Approximate values from a learned model for real and hypothetical materials (not calculations):

Cu2PtZn4 [R-3m]; ML-r²SCAN; position of the reflectivity dip: 433 nm
Y2AgGe3 [P2/m]; ML-r²SCAN; position of the reflectivity dip: 459 nm
Ba2Pt5B4 [C2/m]; ML-r²SCAN; position of the reflectivity dip: 513 nm
Sr2CaRh3Bi4 [P-4m2]; ML-r2SCAN+rVV10; position of the reflectivity dip: 480 nm
La4SbSe3 [I4/mmm]; ML-r2SCAN+rVV10; position of the reflectivity dip: 643 nm
BaHf11Zr10S12N12 [P-6]; ML-r²SCAN; position of the reflectivity dip: 469 nm
Y6MnZnGa2 [P3m1]; ML-r²SCAN; position of the reflectivity dip: 479 nm
MgMn2CrCo3 [Pmma]; ML-r²SCAN; position of the reflectivity dip: 553 nm
AuSnTe [Pca21]; ML-r²SCAN; position of the reflectivity dip: 490 nm
La2In3Sn [Pmm2]; ML-r²SCAN; position of the reflectivity dip: 505 nm
Sc4BiPdO2 [P-3]; ML-r2SCAN+rVV10; position of the reflectivity dip: 497 nm
Y3Sn2Se [Immm]; ML-r²SCAN; position of the reflectivity dip: 497 nm
LaRuSn [C2/m]; ML-r²SCAN; position of the reflectivity dip: 491 nm
Zr2CuNi [P4mm]; ML-r²SCAN; position of the reflectivity dip: 642 nm
Ba2Zn2GeSi [Pmmm]; ML-r²SCAN; position of the reflectivity dip: 527 nm
Zr2RuIn [P4/mmm]; ML-r²SCAN; position of the reflectivity dip: 447 nm
SrSnSi [P-6m2]; ML-r²SCAN; position of the reflectivity dip: 633 nm
Ca2AuAl [Pmma]; ML-r²SCAN; position of the reflectivity dip: 499 nm
MgHfCo2 [Fm-3m]; ML-r²SCAN; position of the reflectivity dip: 459 nm
Y4CuAsS2 [P2/m]; ML-r2SCAN+rVV10; position of the reflectivity dip: 542 nm
Zr3Rh4Ta [R3m]; ML-r²SCAN; position of the reflectivity dip: 469 nm
Ba2BiTeO6 [Fm-3m]; ML-r²SCAN; position of the reflectivity dip: 568 nm
CrPt6Zn [P4/mmm]; ML-r²SCAN; position of the reflectivity dip: 538 nm
BaGa6Sb2 [P4/mmm]; ML-r²SCAN; position of the reflectivity dip: 523 nm